a film of cubic TaIr3(111) on stannite silver zinc tin sulfide (001) was studied in ML-r2SCAN+rVV10 with HSE06 band edges (remark: this method failed a lab check), where its electron barrier height equals 0.4 eV.
Within ML-r2SCAN+rVV10 with HSE06 band edges, P-62m TaN(10-11) on Pm-3m SrTiO3(100) (remark: this method failed a lab check) is found to have an electron barrier height of 0.2 eV.
a film of hexagonal YCu5(10-10) on tetragonal AlGaAs2(112) [zincblende (110)] was studied in ML-r2SCAN+rVV10 with HSE06 band edges (remark: this method failed a lab check), where its electron barrier height equals 0.8 eV.
Within ML-r2SCAN+rVV10 with HSE06 band edges, a film of tetragonal molybdenum disilicide (101) on orthorhombic HfGeTe4(010) (remark: this method failed a lab check) is found to have an electron barrier height of 0.4 eV.
Fm-3m Ni(100) on P-3m1 SrZn2As2(10-11) was studied in ML-r2SCAN+rVV10 with HSE06 band edges (remark: this method failed a lab check), where its electron barrier height equals 0.4 eV.
a film of hexagonal chromium antimonide (0001) on orthorhombic gadolinium aluminate (001) was studied in ML-r2SCAN+rVV10 with HSE06 band edges (remark: this method failed a lab check; 4f levels left out), where its electron barrier height equals 2.8 eV.
Within ML-r2SCAN+rVV10 with HSE06 band edges, Pm-3m FeCo(110) on P-3m1 Er2O2Se(01-11) (remark: this method failed a lab check; 4f levels left out) is found to have an electron barrier height of 1.3 eV.
Within ML-r2SCAN+rVV10 with HSE06 band edges, a film of cubic V3Sb(110) on monoclinic Sb2AsS2(20-1) (remark: this method failed a lab check) is found to have an electron barrier height of 0.4 eV.
Within ML-r2SCAN+rVV10 with HSE06 band edges, P-6m2 TaN(10-10) on P63mc CdS(10-10) (remark: this method failed a lab check) is found to have an electron barrier height of 1.0 eV.
Within ML-r2SCAN+rVV10 with HSE06 band edges, a film of cubic actinium dihydride (110) on antifluorite lithium oxide (111) (remark: this method failed a lab check) is found to have an electron barrier height of 2.4 eV.
a film of hexagonal titanium diboride (10-12) on wurtz-stannite AgCd2GaS4(100) was studied in ML-r2SCAN+rVV10 with HSE06 band edges (remark: this method failed a lab check), where its electron barrier height equals 0.4 eV.
Within ML-r2SCAN+rVV10 with HSE06 band edges, a film of orthorhombic IrGe(011) on trigonal MgO2H2(0001) (remark: this method failed a lab check) is found to have an electron barrier height of 4.5 eV.